RhPtAg [C2/m] by ML-r2SCAN meta-GGA => unscreened free-carrier plasma energy ħω_p 4.78 eV
Mg8FeTe8Pt7 [P4mm] by ML-r²SCAN+rVV10 => unscreened free-carrier plasma energy ħω_p 2.28 eV
Sr3Ag6As4P2 [Immm] by ML-r2SCAN meta-GGA => unscreened free-carrier plasma energy ħω_p 2.70 eV
TaNiAu2 [Fmmm] by ML-r2SCAN meta-GGA => unscreened free-carrier plasma energy ħω_p 4.77 eV